Estimates, from a fitted model

Columns: ML-estimated linear thermal expansion coefficient [10⁻⁶/K]; ML-estimated thermal conductivity κ [W/(m K)]
Co₀.₆Fe₀.₄ | 8.9 126
Rb₂Ge₂S₅ | 24.2 1.10
Sr₀.₁Cd₀.₉Se | 5.7 2.07
NaY₃AlO₁₀ | 12.2 2.52
Zr2.7V0.3Mn4Si6 | 10.6 4.89
Fe₂SiO₆ | 8.7 7.9
LaO₂ | 13.3 6.0
TiSiO₄ | 4.9 6.1
SiH₈C₅ | 31.6 3.64
ZnIn₆As₂PbO₁₆ | 8.6 2.17
Zr₆Bi₂B (P6̄2m) | 9.4 13.7
SiZnAg₂Te₄ | 8.2 0.69
BPt₂ | 8.3 41.8
Na₀.₉₄Ti₀.₂Ni₀.₈O₂ | 13.9 3.31
CaFeGe₂O₆ | 10.4 3.68
AgYb₂O₄ | 9.8 3.79
Ti(WO₄)₂ | -8.1 3.70
Hf₅Ge₄ | 9.5 7.9
Pt₂P₇ | 6.2 26.8
NaH₆CN₂O₂F | 27.8 1.22
Sb₂SO₆ | 16.6 2.28
Tm0.84Zr0.16P3 | 9.7 3.11
RbEr3I10 | 28.4 0.457
Ce₄Al₂Hg₃O₁₂ | 9.2 2.12